{"formula": "cubic Cu2BeO4", "sg": "#227", "xc": "ML-GW (G₀W₀@r2SCAN)", "predicted VBM–CBM gap [eV]": 1.2}